Machine-learned estimates follow: all values approximate what the named method would give, and none is a calculation or measurement. Some random noise has been added.

Result for a Fe–Sc defect pair (Fe(i)–Sc(Si)) in zinc-blende Si0.5Ge0.5 (ordered alloy), ML-estimated HSE06 level, pairing energy (energy released on pairing) for neutral pair from neutral constituents: 1.61 eV.
ML-estimated HSE06 | a dopant-vacancy complex of composition SiS2V in α-germanium | total neutral-cluster binding energy | 4.29 eV
Going by ML-estimated HSE06, the binding energy (positive if they attract) (between neutral defects) for a substitutional manganese dopant complexed with a substitutional gallium dopant (Mn_{Ge}–Ga_{Ge}) in diamond-cubic germanium (#227) should be about 0.0 eV.
Going by ML-estimated HSE06, the binding energy (positive if they attract) (between neutral defects) for copper on a lattice site neighboring sodium at an interstitial site in diamond cubic Si should be 1.5 eV.
For the binding energy of the complex for neutral defects (> 0 is attractive) of the Al–Nb complex (Al_i–Nb_i) in diamond cubic silicon (Fd-3m), ML-estimated HSE06 yields 1.22 eV.
Evaluating the total binding energy (energy released on assembling the neutral cluster from isolated neutral defects) for a monovacancy with two N substituted in its first shell in diamond-cubic Ge (Fd-3m) with ML-estimated HSE06 gives 3.3 eV.
The ML-estimated HSE06 data give the overall binding energy for the S2SeV complex in diamond cubic Si (Fd-3m, no. 227) (remark: all defects neutral) as about 7.9 eV.
The table lists the ML-estimated HSE06 pair binding energy (neutral pair from neutral constituents, > 0 is attractive) for P incorporated on the Si sublattice paired with Fe incorporated on the Ge sublattice in zinc-blende SiGe (long-range-ordered alloy) as 1.7 eV.
In this work, the binding energy (positive if they attract) (between neutral defects) for Re incorporated on the Ge sublattice neighboring a vanadium interstitial defect in zinc-blende SiGe (#216, alloy with ordered site occupancy) at the ML-estimated HSE06 level is 2.4 eV.
When a defect pair of a substitutional yttrium atom and a zinc interstitial (Y_Ge–Znᵢ) in diamond-cubic Ge (Fd3̄m, No. 227) is treated with ML-estimated HSE06, the pair binding energy for neutral pair from neutral constituents (positive means attraction) is 3.5 eV.
Checked the ML-estimated HSE06 attachment energy (one extra neutral interstitial joining a neutral cluster, positive if bound) for the Hf interstitial bound to a cluster of three C substituted next to a vacancy in diamond cubic Si (Fd-3m) and got 5.7 eV.
Density functional theory with ML-estimated HSE06 puts the pair binding energy (neutral pair from neutral constituents, positive means attraction) for W_Ge–N_Ge in zincblende Si0.5Ge0.5 (ordered alloy) at about 1.4 eV.
The E_b (isolated defects minus complex) for neutral pair from neutral constituents for a substitutional manganese impurity next to a substitutional carbon impurity in α-Ge, according to ML-estimated HSE06, is about 0.42 eV.
For reference, the ML-estimated HSE06 binding energy (positive if they attract) (between neutral defects) for the Bi_Si–Pt_i pair in zinc-blende Si0.5Ge0.5 (F-43m, #216, an ordered alloy) is about 0.6 eV.
Going by ML-estimated HSE06, the Eb (energy cost of separating the pair) for neutral defects for a Ru-for-Si substitution neighboring an Ag-for-Ge substitution in zinc blende Si0.5Ge0.5 (ordered alloy) should be 0.1 eV.
In the ML-estimated HSE06 description of interstitial Pt adjacent to Pt on a lattice site in Ge, the pairing energy (neutral pair from neutral constituents, > 0 is attractive) is 1.6 eV.
